{"formula": "Be2Zn5Te2Se5", "sg": "P21/c", "xc": "ML-r2SCAN", "isotopically pure average lattice thermal conductivity at 300 K (r2SCAN, BTE) [W/mK]": 8.6}
{"formula": "B13N11", "sg": "C2/m", "xc": "ML-r²SCAN+rVV10", "isotopically pure average lattice thermal conductivity at 300 K (r2SCAN, BTE) [W/mK]": 110}
{"formula": "KRb3Mn2F12", "sg": "P2", "case": "temperature: 300", "xc": "ML-r2SCAN", "isotopically pure average lattice thermal conductivity at 300 K (r2SCAN, BTE) [W/mK]": 0.50}
{"formula": "CaOBr2", "sg": "Cm", "case": "temperature: 300 K", "xc": "ML-r2SCAN", "isotopically pure lattice thermal conductivity [W/mK]": 1.48}
{"formula": "PCl4", "sg": "C2/m", "case": "temperature: 300 K", "xc": "ML-r²SCAN+rVV10", "isotopically pure lattice thermal conductivity [W/mK]": 0.63}
{"formula": "AgInGeSe4", "sg": "I-4", "case": "temperature: 300 K", "xc": "ML-r²SCAN+rVV10", "isotopically pure lattice thermal conductivity [W/mK]": 1.91}
{"formula": "NaInTe2", "sg": "I-42d", "xc": "ML-r2SCAN", "isotopically pure average lattice thermal conductivity at 300 K (r2SCAN, BTE) [W/mK]": 0.81}
{"formula": "Al2NiHg4PdS8", "sg": "I-4", "xc": "ML-r²SCAN+rVV10", "isotopically pure average lattice thermal conductivity at 300 K (r2SCAN, BTE) [W/mK]": 0.54}
{"formula": "H14C18Se", "sg": "Immm", "case": "temperature: 300", "xc": "ML-r2SCAN", "isotopically pure average lattice thermal conductivity at 300 K (r2SCAN, BTE) [W/mK]": 2.23}
{"formula": "Al3YN4", "sg": "Cm", "xc": "ML-r2SCAN", "isotopically pure average lattice thermal conductivity at 300 K (r2SCAN, BTE) [W/mK]": 29.4}
{"formula": "CaLaTi2O6", "sg": "Pmn21", "case": "temperature: 300 K", "xc": "ML-r2SCAN", "isotopically pure lattice thermal conductivity [W/mK]": 4.4}
{"formula": "Gd3AlO6", "sg": "Cmc21", "case": "temperature: 300 K", "xc": "ML-r2SCAN", "isotopically pure lattice thermal conductivity [W/mK]": 4.8}
{"formula": "Y6MgCd2Se12", "sg": "F222", "case": "temperature: 300 K", "xc": "ML-r²SCAN+rVV10", "isotopically pure lattice thermal conductivity [W/mK]": 1.85}
{"formula": "CdBe3Se4", "sg": "P63mc", "case": "temperature: 300", "xc": "ML-r2SCAN", "isotopically pure average lattice thermal conductivity at 300 K (r2SCAN, BTE) [W/mK]": 12.2}
{"formula": "Mg12Bi7Sb", "sg": "R-3", "xc": "ML-r²SCAN+rVV10", "isotopically pure average lattice thermal conductivity at 300 K (r2SCAN, BTE) [W/mK]": 1.05}
{"formula": "La2MgZrFe6Te2O17", "sg": "C2/c", "case": "temperature: 300 K", "xc": "ML-r2SCAN", "isotopically pure lattice thermal conductivity [W/mK]": 2.57}